Estimates, from a fitted model

For each compound: ML-estimated thermal conductivity [W/(m K)]; ML-estimated bulk modulus K [GPa]; ML-estimated Debye temperature [K]; ML-estimated modulus of rigidity [GPa]
Cr1.81Sb0.19Te3 1.54 42.4 200 25.5
Cr3Te2As2 2.90 55 260 36.7
NaNbS3 1.37 41.9 260 18.2
Fe4Sb12S 1.84 89 290 55
KNbSeBr4 0.63 12.4 130 7.1
Ta2Pd3O11 10.0 202 450 92
Cs3Bi2I6Br3 0.201 12.3 110 6.8
CdSnSb2 3.41 47.9 200 18.5
InO (P6_3mc) 27.6 86 270 27.4
Y0.97Sc0.03AsO4 10.3 143 490 61
LiY0.8Lu0.2F4 4.51 83 410 35.5
SiSn2B6O13 3.49 69 510 50
CdAlTe4In (I-42m) 1.25 30.2 180 16.1
AsO (R3m) 3.62 15.1 220 10.8
Nb6TlSi9 12.4 165 510 113
Ga2Ir2O7 9.9 246 450 88
Ge0.7Si2.3N3.71O0.22 (Fd-3m) 17.6 241 920 155
Bi0.9P0.1 7.5 35.5 120 13.5
Sc2V2Cu3S3O20 2.57 66 420 33.1
BaPd2Se5 1.32 36.8 190 16.8
CdCS3 1.47 34.4 230 14.5
Li0.7Ag0.3InSe2 (Pna2_1) 1.43 37.2 210 15.2
SrSnS3 1.02 59 290 28.3
NaGaS2 (Pna21) 3.60 36.5 270 13.9
TbAg3Se0.1S3.9 0.77 62 200 19.1
MgSiN2Yb0.0036Tm0.0164O0.03 16.8 180 860 106
Nb3O4Cl 5.1 117 390 63
HfBeO3 (Pnma) 9.2 212 590 123
Si3N3.46K0.25O0.22 16.9 167 820 103
Zn2Eu12Br7 0.94 24.6 150 13.1
Er2InSb3Pd10 10.9 126 220 38.4
GaGe7 17.7 68 330 42.1